A fitted model's guesses for materials that may not exist (not first-principles results).

We ran ML-r²SCAN on the (10-1) surface plane of HfSi [P21/m] and found that its vacuum work function is 3.9 eV. When non-crystalline Ti-Ta-W-O (cation ratio Ti:Ta:W = 36:33:31) is calculated with ML-r²SCAN+rVV10 (remark: a learned potential made the glass), the Young's modulus of elasticity is 69 GPa. We ran ML-r²SCAN on amorphous Mg77Fe23 oxide (remark: a learned potential made the glass) and found that its DC dielectric constant is 11. We ran ML-r²SCAN+U on LaCu2NiMn4O12 [Immm] and found that its predicted band gap E_g is 0.0 eV.